Estimated by a model fitted to DFT

Within estimated HSE06, Y on Sn's site next to interstitial Cu in α-SnO (P4/nmm) is found to have a binding energy (positive if they attract) (between neutral defects) of -0.12 eV. Within ML-predicted HSE06, a nearest-neighbor pair of a Be_i interstitial and Cl substituting for N in wurtzite GaN is found to have a binding energy (positive if they attract) (Cl_N(0) + Be_i(+2) → Cl_N–Be_i(+2)) of 0.31 eV. A nearest-neighbor pair of In substituting for Hf and C replacing a Si atom in zircon-type HfSiO4 was studied in ML-HSE06 (remark: shallow levels aren't counted), where its (+1/0) level measured from the valence band maximum equals 0.59 eV. Within ML-HSE06, In on Zn's site next to Nb on Zn's site in zinc-blende ZnSe is found to have a fixed-charge binding energy for In_Zn(+1) + Nb_Zn(0) → In_Zn–Nb_Zn(+1) of 0.13 eV. Within surrogate HSE06, a complex of one H atom in an interstitial position and the As_In substitutional defect at nearest-neighbour separation in InGaZnO4 (P2/m) (an ordered alloy) (remark: shallow levels aren't counted) is found to have a thermodynamic charge transition level (+3/+1) from the valence band of 1.98 eV. A complex of a Sb atom occupying a Ga site and a V_Ga vacancy in beta-Ga2O3 (C2/m) was studied in ML-HSE06 (remark: shallow levels aren't counted), where its transition level above valence band (+2/+1) equals 0.78 eV. O at a site normally held by N and an extra K atom between lattice sites side by side in bulk hexagonal BN was studied in ML-predicted HSE06 (remark: shallow levels aren't counted), where its thermodynamic 0/-1 level above the valence band equals 5.51 eV. The S_O-F_i complex in α-quartz SiO2 was studied in ML-estimated HSE06, where its binding energy (positive if they attract) (between neutral defects) equals 1.96 eV. A single Na interstitial adjacent to the Ni_Zr substitutional defect in monoclinic ZrO2 was studied in surrogate HSE06 (remark: shallow levels aren't counted), where its location of ε(+2/+1) above the valence band edge equals 0.32 eV. An I_O substitution next to the O vacancy in hexagonal La2O3 was studied in ML-estimated HSE06, where its energy released by the reaction I_O(+1) + v_O(+2) → I_O–v_O(+3) equals 0.72 eV. Within ML-estimated HSE06, Sn on Ti's site next to interstitial Li in tetragonal SrTiO3 is found to have a binding energy (positive if they attract) (Sn_Ti(0) + Li_i(+1) → Sn_Ti–Li_i(+1)) of -0.12 eV. Within surrogate HSE06, the F_O-Mn_Al complex in α-Al2O3 is found to have a complex binding energy for total charge +1 of 0.25 eV. Within ML-predicted HSE06, a nearest-neighbor pair of interstitial nitrogen and an antimony atom occupying a germanium site in germanium is found to have a charge-neutral pair binding energy of 0.77 eV. Within surrogate HSE06, substitutional Hf on the Sn site next to Mg occupying one Sn site in rutile SnO2 (remark: shallow levels aren't counted) is found to have a E_C − ε(-1/-2) of 1.43 eV. Within ML-predicted r2SCAN, interstitial Ti [+4] in BAs (zinc-blende) is found to have a migration enthalpy of 2.77 eV. F on S's site next to Na on Mo's site in bulk 2H-MoS2 was studied in ML-estimated HSE06, where its stabilization energy of the pair in F_S(0) + Na_Mo(-2) → F_S–Na_Mo(-2) equals 2.33 eV. A vacancy on the Si sublattice in the first coordination shell of Se occupying one O site in zircon, ZrSiO4 was studied in surrogate HSE06, where its binding energy with the Fermi level at mid-gap equals 3.1 eV. A complex of Ge in place of one Cu atom and an extra, interstitial N atom in cuprite Cu2O was studied in estimated HSE06 (remark: shallow levels aren't counted), where its ε(+1/0) above the valence band maximum equals 0.32 eV. A lanthanum atom occupying a magnesium site next to phosphorus on the magnesium site in B1 MgO was studied in ML-predicted HSE06 (remark: shallow levels aren't counted), where its transition level above valence band (0/-1) equals 5.86 eV. Within ML-r2SCAN, the 0 state of Ni(i) in LaAlO3 (rhombohedral) is found to have an energy barrier for diffusion (excluding formation) of 1.19 eV. The first-neighbour pair formed by Ga on the N sublattice and substitutional Cu on the Si site in orthorhombic Si2N2O was studied in ML-predicted HSE06 (remark: shallow levels aren't counted), where its thermodynamic charge transition level (+2/+1) from the valence band equals 0.98 eV. Y on Al's site next to interstitial Be in wurtzite AlN was studied in ML-estimated HSE06, where its binding energy of the 0 complex equals 0.46 eV. Within ML-predicted HSE06, a complex of antimony in place of one silicon atom and a Na_i interstitial in silicon is found to have a binding energy (positive if they attract) (Fermi level at the valence band's top) of -0.39 eV. P on the Si sublattice and Ni substituting for C on neighbouring sites in 4H-SiC was studied in surrogate HSE06, where its binding energy of the pair in charge state 0 equals 1.39 eV.